Surrogate-model predictions for materials that may not exist (not first-principles results):

TaNb4C4 (I4/m); ML-r²SCAN+rVV10; cohesive energy: 7.94 eV/atom
W3Ir2Sb3 (Imm2); ML-r2SCAN; cohesive energy: 5.81 eV/atom
Sc6Rh5Pd (Immm); ML-r2SCAN; cohesive energy: 5.68 eV/atom
K2PbCl6 (P21/c); ML-r2SCAN; cohesive energy: 2.86 eV/atom
Zr4CoAu (P4/mcc); ML-r2SCAN; cohesive energy: 5.49 eV/atom
YCu4Zn2 (P42/mnm); ML-r2SCAN; cohesive energy: 3.45 eV/atom
Tm2(C2O4)3·6H2O (P-1); ML-r²SCAN+rVV10; cohesive energy: 5.07 eV/atom
Zr2VRu4As4 (Pm); ML-r2SCAN; cohesive energy: 5.48 eV/atom
Sn6Ga2Bi (Immm); ML-r2SCAN; cohesive energy: 2.91 eV/atom
KMnBi2O7 (P-1); ML-r²SCAN+rVV10; cohesive energy: 4.15 eV/atom
Rb2AuP (Cmcm); ML-r²SCAN+rVV10; cohesive energy: 2.79 eV/atom
K3I2Br (P-3m1); ML-r2SCAN; cohesive energy: 2.86 eV/atom